# Machine-learning estimates

Calculations on BaZrO3(100) (Pm-3m) deposited on CaZrO3(010) (Pnma) with ML-r²SCAN+rVV10 with HSE06 band edges yield a valence band offset ΔEv (positive if lower in CaZrO3) of 0.28 eV.